Predictions of a model fitted to DFT (not first-principles results).

KrF$_2$ in P4$_2$/mnm by ML-r²SCAN+rVV10, averaged at 300 K -> average hole effective mass 2.3 mₑ